Surrogate-model predictions

Within surrogate r2SCAN+rVV10, monoclinic TaSe3(001) covered by tetragonal Mo5Si3(101) is found to have an interfacial work of separation of 1.9 J m-2.

Within surrogate r2SCAN+rVV10, orthorhombic PtSi(101) covered by orthorhombic V3B4(112) is found to have an interfacial work of separation of 3.24 J m-2.

Within surrogate r2SCAN+rVV10, Pm-3m HoHg(100) on I41/amd Mg2NF(001) (remark: this method failed a lab check: work of separation) is found to have an interfacial work of separation of 1.48 J m-2.

Within surrogate r2SCAN+rVV10, cubic CoAl(100) covered by cubic Ba3SnO(110) is found to have an interfacial work of separation of 2.03 J m-2.

cubic NaBr(100) covered by hexagonal CaAgP(10-10) was studied in surrogate r2SCAN+rVV10, where its interfacial work of separation equals 0.55 J m-2.

Within surrogate r2SCAN+rVV10, hexagonal Ti2GaC(0001) covered by orthorhombic W2C(010) is found to have an interfacial work of separation of 5.13 J m-2.

Within surrogate r2SCAN+rVV10, monoclinic ScNbO4(110) covered by orthorhombic Fe3Al2Si4(010) (remark: this method failed a lab check: work of separation) is found to have an interfacial work of separation of 1.62 J m-2.

Fm-3m Fe3Al(110) on P63/mcm Hf5Al3N(10-10) was studied in surrogate r2SCAN+rVV10, where its interfacial work of separation equals 3.54 J m-2.

Within surrogate r2SCAN+rVV10, cubic ZrN(100) covered by tetragonal Zr2Ni(101) is found to have an interfacial work of separation of 2.87 J m-2.

cubic Na2S(111) covered by rhombohedral Bi4Te3(10-14) was studied in surrogate r2SCAN+rVV10, where its interfacial work of separation equals 0.3 J m-2.

rhombohedral Sr3V2O8(0001) covered by rhombohedral Ga2O3(01-12) was studied in surrogate r2SCAN+rVV10, where its interfacial work of separation equals 1.15 J m-2.

Within surrogate r2SCAN+rVV10, rhombohedral RbHoS2(10-14) covered by cubic Rh(100) (remark: this method failed a lab check: work of separation) is found to have an interfacial work of separation of 1.71 J m-2.

rhombohedral PdCoO2(0001) covered by orthorhombic Ni2Ge(100) was studied in surrogate r2SCAN+rVV10, where its interfacial work of separation equals 4.16 J m-2.

I4/mmm TiAl3(101) on P63/mmc MoTe2(0001) was studied in surrogate r2SCAN+rVV10 (remark: this method failed a lab check: work of separation), where its interfacial work of separation equals 0.83 J m-2.

Within surrogate r2SCAN+rVV10, Al(001)/SiO2(0001) (quartz type) (remark: this method failed a lab check: a work of adhesion's change between two substrates) is found to have an interfacial work of separation of 0.19 J m-2.

Within surrogate r2SCAN+rVV10, Ru(0001) on Al-ended V2AlC(0001) (211 MAX structure) (remark: this method has passed no lab check, and failed one on pairs that react) is found to have an interfacial work of separation of 4.79 J m-2.

Within surrogate r2SCAN+rVV10, trigonal Sc2C(01-11) covered by tetragonal ZrSiS(001) is found to have an interfacial work of separation of 1.46 J m-2.

Within surrogate r2SCAN+rVV10, Ni(001)/SiO2(001) (α-cristobalite type) (remark: this method failed a lab check: a work of adhesion's change between two substrates) is found to have an interfacial work of separation of 2.14 J m-2.

Within surrogate r2SCAN+rVV10, cubic Cu3VS4(100) covered by tetragonal Pd4Se(001) (remark: this method failed a lab check: work of separation) is found to have an interfacial work of separation of 1.88 J m-2.

Pd(001)/ilmenite-type ZnTiO3(10−14) was studied in surrogate r2SCAN+rVV10 (remark: this method failed a lab check: a work of adhesion's change between two substrates), where its interfacial work of separation equals 1.24 J m-2.

Fm-3m DyH2(111) on I41/amd Sn(100) was studied in surrogate r2SCAN+rVV10, where its interfacial work of separation equals 1.39 J m-2.

trigonal BaMg2P2(0001) covered by hexagonal Nb2GaC(0001) was studied in surrogate r2SCAN+rVV10 (remark: this method failed a lab check: work of separation), where its interfacial work of separation equals 2.02 J m-2.

Fm-3m Cu(110) on Pmc21 AlGaN2(100) [wurtzite (11-20)] was studied in surrogate r2SCAN+rVV10 (remark: this method failed a lab check: work of separation), where its interfacial work of separation equals 1.88 J m-2.

Within surrogate r2SCAN+rVV10, Pm-3m SmRh(110) on Pnnm FeSe2(101) (remark: this method failed a lab check: work of separation) is found to have an interfacial work of separation of 2.13 J m-2.

P4/mmm Ba2Nb5O9(001) on Pm-3m LuMg(100) was studied in surrogate r2SCAN+rVV10, where its interfacial work of separation equals 2.39 J m-2.

cubic Mo(110) covered by tetragonal Pt3Ge(112) was studied in surrogate r2SCAN+rVV10, where its interfacial work of separation equals 4.73 J m-2.

Within surrogate r2SCAN+rVV10, P63/mmc Mo2GaC(10-12) on Pbcn Mo2C(101) is found to have an interfacial work of separation of 4.93 J m-2.

trigonal La2O2S(0001) covered by orthorhombic Y4C5(110) was studied in surrogate r2SCAN+rVV10 (remark: this method failed a lab check: work of separation), where its interfacial work of separation equals 1.16 J m-2.

I41/amd TiO2(101) on P63mc GaN(11-20) was studied in surrogate r2SCAN+rVV10, where its interfacial work of separation equals 0.94 J m-2.

Within surrogate r2SCAN+rVV10, trigonal Te(10-10) covered by tetragonal Pa(101) (remark: this method failed a lab check: work of separation) is found to have an interfacial work of separation of 3.05 J m-2.

hexagonal Ta4AlC3(0001) covered by cubic TmIn3(100) was studied in surrogate r2SCAN+rVV10, where its interfacial work of separation equals 3.33 J m-2.

I41/amd ScVO4(100) on Fd-3m Ge(111) was studied in surrogate r2SCAN+rVV10, where its interfacial work of separation equals 0.84 J m-2.